| Compound | Symmetry | Functional | Remark | Result |
|---|---|---|---|---|
| (103) HfPtSi surface | Pnma | ML-RPBE | - | hydrogen adsorption energy calculated with the RPBE functional -0.41 eV |
| a-In<sub>0.12</sub>As<sub>0.46</sub>Te<sub>0.42</sub> | - | ML-r2SCAN | a learned potential made the glass | DC dielectric constant 23.0 |